K7NaSm8Cd8Te21S3 in C2/m by ML-r²SCAN and r²SCAN+rVV10 → electronic permittivity 6.40
LiMg3Ga8 in P3m1 by ML-r²SCAN → plasma frequency 5.93 eV
β-(InxGa1−x)2O3 (x = 0.125)/β-(AlxIn1−x)2O3 (x = 0.75) on a (−201) β-Al0.25In0.25Ga1.5O3 substrate by an ML model of a dielectric-dependent hybrid + spin-orbit coupling (remark: this method failed a lab check) → electron barrier from the first layer into the second 1.04 eV
I4/m Ba2CaWO6 (101)/P4_2/mbc SeO2 (100) heterojunction by ML-r²SCAN+rVV10 with HSE06 band edges → valence offset (film less substrate) 2.90 eV